Crystal; Symmetry; Case; Method; Remark; ΔHf (EF = E_VBM + Eg/2) [eV]
rhombohedral BeAlSbS; R3m; S-on-Sb antisite (S_Sb), in the growth limit that most favours this defect; ML-r2SCAN+rVV10 with HSE06 band edges; further charges may be stable; 1.02